BaSrYNbO6 in P21 by ML-r2SCANh => εs 34.0
Sn3Ba2O8 in P63mc, no. 186 by ML-DFT-r2SCAN => εs 10.1
Zr4BiAgBa2O12 in P-3m1, no. 164 by ML-r2SCANh => εs 59.6
AuKSe2 in P4/mbm, no. 127 by ML-DFT-r2SCAN => εs 10.4
NiScGaO4 in Imma by ML-r2SCAN+U and HSE06 => εs 11.5
Mg4Sb2O9 in P-3c1 by ML-DFT-HSE06 => εs 9.4
Y3Ba4F17 in R-3, no. 148 by ML-DFT-r2SCAN => εs 10.7
Zr3GeO8 in I-42m by ML-r2SCANh => εs 22.1
MoLi4O4 in Cmcm, no. 63 by ML-DFT-r2SCAN => εs 10.5
MoSnAu2S6 in Pm, no. 6 by ML-r2SCAN+rVV10 and PBEsol => εs 13.0
CsNbInO2F5 in P1 by ML-DFT-r2SCAN => εs 9.8
Li2MnF6 in P42/mnm by ML-r2SCAN+U and HSE06 => εs 6.54